Output of a DFT surrogate for real and hypothetical materials (not first-principles results)

Crystal, Functional, Remark, Formation energy [eV/atom]
non-crystalline Ge28As27Se45, ML-r²SCAN+D3, a learned potential made the glass, -0.1